Calculated results with some random noise added

Calculations on Pt on interstitial sites with charge 0 in InP in F-43m (zinc-blende) with approximate r2SCAN yield a migration energy (in all three dimensions) of 0.61 eV.

Calculations on Ga_Ni–V_Ni pair in NiSi (orthorhombic) with approximate r2SCAN yield an energy barrier for diffusion (excluding formation) (along [0 1 0]) of 2.2 eV.

With approximate r2SCAN, we obtain for Nb_Cu bound to a nearest-neighbour Cu vacancy in Cu (fcc) a hopping barrier for long-range diffusion (in all three dimensions) of 0.56 eV.

With approximate HSE06, we obtain for mobile interstitial N [-1] in CaF2 in Fm-3m (fluorite-type, unpaired electrons: 2) a migration barrier (in all three dimensions) of 0.95 eV.